Crystal & Symmetry & System & Method & Remark & Result \\
\hline
cubic intermetallic CoInCuGa & F-43m & - & ML-r2SCAN & - & reflectivity at 550 nm 54.5 % \\
orthorhombic Sr3TeO4F2 & Amm2 & - & ML-r2SCAN & - & predicted E_g^dir (with SOC) 3.91 eV \\
monoclinic intermetallic Sc3MgNi & P21/m & - & ML-r2SCAN & - & visible light transmittance of a 10 nm film 31.4 % \\
orthorhombic zinc silicate (Zn2SiO4) & Pnma & temperature: 300 K & ML-r2SCAN & - & wave-like tunneling share of κ_L in percent 2.2 \\
a-LaBON (34.2 at.% La, 8.5 at.% B, 43.5 at.% O and 13.7 at.% N) & - & - & ML-r2SCAN with HSE06's shift & a learned potential made the glass; this method failed a lab check & n(633 nm) 2.190 \\
K2Cu3HfF12 & R-3m & - & ML-r2SCAN & - & E_coh 4.40 eV atom⁻¹ \\
tetragonal SrZnF4 (strontium zinc fluoride) & I41/a & lithium dopant on a strontium site (Li_Sr) & ML-DD-RSH-CAM & further charges may be stable & (0/1+) defect level below the bottom of the conduction band 8.00 eV \\
ZrHf2B2 & I4/mmm & - & ML-r2SCAN & - & imaginary relative permittivity (2nk) at 633 nm 15.4 \\
tetragonal Ti2ScAs2 (titanium scandium arsenide) & P4/mbm & - & ML-r2SCAN & - & lightness (L*) 74.2 \\
orthorhombic intermetallic LaAu3Zn5 & Cmcm & - & ML-r2SCAN & - & elastic modulus c44 22.8 GPa \\
triclinic ScAsO4·H2O & P-1 & - & ML-r2SCAN & - & r²SCAN energy gap without spin-orbit interaction 5.04 eV \\
hexagonal ordered Mg3.5Cd4.5S3O5 & P-6m2 & - & ML-HSE06 & - & refractive index n 2.22 \\
tetragonal GaFeAs2 (gallium iron arsenide) & I-42d & interstitial arsenic (As_i), under the most favorable growth conditions for the defect & ML-r2SCAN with HSE06 band edges & further charges may be stable & defect formation energy at the valence band maximum (q = +2) 2.18 eV \\
triclinic Mn2V3Hg3F26 (manganese vanadium mercury fluoride) & P-1 & - & ML-r2SCAN+U+rVV10 & - & energy of the lowest non-ferromagnetic order relative to the ferromagnetic state -1 meV per magnetic atom \\
monoclinic NiCo2Te4 (nickel cobalt telluride) & C2/m & - & ML-r2SCAN & - & ħω_p,min 2.28 eV \\
ZrNi2Cu3 & C2/c & - & ML-r2SCAN & - & ε″ (interband, 5 eV) 7.80 \\
Nb3AlZn5InGa & P2/c & - & ML-r2SCAN & - & ħω of the lowest plasmon 15.8 eV \\
orthorhombic intermetallic ScV3Tc4 & Pmmm & - & ML-r2SCAN & - & absorption cross section per unit volume of a small sphere in water from 400 to 700 nm 7.80 μm²/μm³ \\
monoclinic ThMo2O2 (thorium molybdenum oxide) & P21/m & - & ML-r2SCAN & - & E_coh 6.71 eV atom⁻¹ \\
triclinic intermetallic Nd3Mg5Zr2In2 & P-1 & - & ML-r2SCAN & - & E_coh 3.29 eV atom⁻¹ \\
La6Zr3NiPd2N2 & P21/c & - & ML-r2SCAN & - & ħω_p (max) 2.18 eV \\
monoclinic CoFe2I8 (cobalt iron iodide) & C2/c & - & ML-r2SCAN+U+rVV10 & - & Debye temperature from the mean phonon frequency 191 K \\
Ag3GaMo2O6(AsO4)2 & P21/c & - & ML-r2SCAN & - & width of the widest forbidden frequency range between phonon bands 121 cm⁻¹ \\
hexagonal intermetallic Ba2Au5Zn4 & P-6 & - & ML-r2SCAN & - & product of electrical resistivity ρ and carrier mean free path λ 20.3 ×10⁻¹⁶ Ω m² \\